Estimated by a model fitted to DFT

| compound | symmetry | case | method | migration barrier [eV] |
|---|---|---|---|---|
| GeO2 | P3121 | migration of the manganese interstitial, α-quartz, +1 charge state | estimated HSE | 0.28 |